# Learned estimates of DFT results for known or invented materials (not first-principles results)

1. orthorhombic CaPtGa4 (Cmcm): ML-hybrid DFT (HSE06) predicted VBM–CBM gap 0.00 eV
2. monoclinic Tl3BeCl5 (C2/m): ML-hybrid DFT (HSE06) predicted VBM–CBM gap 4.32 eV
3. (112)-oriented tetragonal W6ReFe surface (I4/mmm): ML-DFT (r2SCAN) work function φ 4.50 eV
4. monoclinic PdSn4P2 (P2/m): ML-DFT (r2SCAN) predicted VBM–CBM gap 0.00 eV
5. a-Se78In12As5W5: ML-r2SCAN with HSE06's shift (remark: a learned potential made the glass; this method failed a lab check) predicted Tauc gap 1.30 eV
6. (120)-oriented monoclinic Y3O4F surface (C2/m): ML-DFT (r2SCAN) ionization energy 5.98 eV
7. film of TlPt on HfO2: ML-DFT (r2SCAN) (remark: a learned potential made the glass; this method failed a lab check) effective metal work function 4.22 eV
8. Mg3Al4In3Pd19Pt5 (F-43m), (100) surface: ML-DFT (PBEsol) specific surface energy 1.71 J m⁻²